Estimates, from a fitted model

If I recall correctly, K2V2Ga3Sn8Pt2 has an ML-estimated thermal conductivity λ of 0.075 W/(cm K).
Worth remembering: ZnAlH4O2F5 has an ML-estimated room-temperature thermal conductivity of 3.49 W/(m K).